Machine-learning estimates, not calculations

According to estimated r2SCAN+rVV10, a film of cubic Mg3NF3(100) on InSe(0001) (P6_3/mmc) has an ideal work of separation of 0.29 J/m2.
At the estimated r2SCAN+rVV10 level, Pm-3m TaIr3(111) on Fm-3m Al(110) shows an ideal work of separation of 3.9 J/m2.
At the estimated r2SCAN+rVV10 level, P-6m2 NbN(10-10) on P-6m2 MoP(10-10) shows an ideal work of separation of 1.05 J/m2.
At the estimated r2SCAN+rVV10 level, a film of hexagonal Na3P(10-10) on trigonal ZrS2(0001) shows an ideal work of separation of 0.59 J/m2.
At the estimated r2SCAN+rVV10 level, a film of cubic Ca(100) on rhombohedral Sr3P2O8(0001) (remark: this method failed a lab check: work of separation) shows an ideal work of separation of 0.5 J/m2.
According to estimated r2SCAN+rVV10, a film of cubic ZrRh3(110) on cubic VN(100) has an ideal work of separation of 3.13 J/m2.
At the estimated r2SCAN+rVV10 level, a film of α-Pt2Si(112) on face-centered cubic Ag(110) shows an ideal work of separation of 2.52 J/m2.
According to estimated r2SCAN+rVV10, a film of orthorhombic BaGeO3(001) on tetragonal InPS4(100) has an ideal work of separation of 0.3 J/m2.
According to estimated r2SCAN+rVV10, Pm-3m TmAu(100) on I4/mcm Fe2B(001) has an ideal work of separation of 4.19 J/m2.
According to estimated r2SCAN+rVV10, Fm-3m Ir(100) on P4/mbm Ta3B2(110) has an ideal work of separation of 6.86 J/m2.
At the estimated r2SCAN+rVV10 level, P6/mmm TiB2(0001) on Cmcm Gd3NbO7(111) (remark: this method failed a lab check: work of separation) shows an ideal work of separation of 2.92 J/m2.
According to estimated r2SCAN+rVV10, a film of cubic ScPt3(100) on cubic InSb(100) (remark: this method failed a lab check: work of separation) has an ideal work of separation of 2.78 J/m2.
According to estimated r2SCAN+rVV10, a film of marcasite-type NiSb2(010) on α-Li3N(10-10) (remark: this method failed a lab check: work of separation) has an ideal work of separation of 0.79 J/m2.
At the estimated r2SCAN+rVV10 level, a film of tetragonal MnIr(110) on hexagonal Ti2InN(0001) shows an ideal work of separation of 5.18 J/m2.
According to estimated r2SCAN+rVV10, a film of cubic TbHg(100) on cubic LaH2(110) has an ideal work of separation of 1.84 J/m2.
At the estimated r2SCAN+rVV10 level, a film of tetragonal Ba2Nb5O9(001) on tetragonal AlGaAs2(100) [zincblende (110)] (remark: this method failed a lab check: work of separation) shows an ideal work of separation of 0.88 J/m2.
At the estimated r2SCAN+rVV10 level, a film of cubic CoSi(100) on cubic HfRu(100) shows an ideal work of separation of 4.57 J/m2.
At the estimated r2SCAN+rVV10 level, a film of cubic ScSb(100) on hexagonal NbN(10-12) shows an ideal work of separation of 3.09 J/m2.
At the estimated r2SCAN+rVV10 level, P-6m2 LiPd(10-10) on I4mm Pb2ZrTiO6(100) [perovskite (110)] (remark: this method failed a lab check: work of separation) shows an ideal work of separation of 1.65 J/m2.
According to estimated r2SCAN+rVV10, a film of hexagonal Tc(0001) on tetragonal Pt3Ge(101) has an ideal work of separation of 4.59 J/m2.
According to estimated r2SCAN+rVV10, Ti(0001)/layered boron nitride-structured BN(0001) (remark: this method failed its lab check) has an ideal work of separation of 0.76 J/m2.
At the estimated r2SCAN+rVV10 level, Pm-3m Cu3Au(111) on I4/mmm Hf3Te2(001) shows an ideal work of separation of 0.74 J/m2.
At the estimated r2SCAN+rVV10 level, TiAl(101)/YVO4(100) (remark: this method failed a lab check: a work of adhesion's change between two substrates) shows an ideal work of separation of 1.6 J/m2.
According to estimated r2SCAN+rVV10, a film of orthorhombic PtSi(011) on orthorhombic antiperovskite Ca3AsN(110) (remark: this method failed a lab check: work of separation) has an ideal work of separation of 1.49 J/m2.
According to estimated r2SCAN+rVV10, Fm-3m TaC(100) on C2/c LaNbO4(110) (remark: this method failed a lab check: work of separation) has an ideal work of separation of 1.01 J/m2.
According to estimated r2SCAN+rVV10, a film of cubic TiN(100) on β′-TaRu(110) has an ideal work of separation of 3.09 J/m2.
At the estimated r2SCAN+rVV10 level, a film of orthorhombic ZrGeTe4(010) on stannite Ag2ZnSnS4(001) shows an ideal work of separation of 0.32 J/m2.
At the estimated r2SCAN+rVV10 level, a film of tetragonal FePt(101) on hexagonal ScTe(10-10) shows an ideal work of separation of 1.45 J/m2.
According to estimated r2SCAN+rVV10, a film of C49 ZrSi2(001) on bcc V(110) has an ideal work of separation of 3.96 J/m2.
At the estimated r2SCAN+rVV10 level, a film of β-MoTe2(001) on hexagonal LaGa2(10-12) shows an ideal work of separation of 1.13 J/m2.
At the estimated r2SCAN+rVV10 level, a film of α-W(110) on tetragonal CsAgO(110) (remark: this method failed a lab check: work of separation) shows an ideal work of separation of 0.72 J/m2.
According to estimated r2SCAN+rVV10, a film of cubic PdCu3(100) on hexagonal Zr5Si3(10-10) has an ideal work of separation of 3.93 J/m2.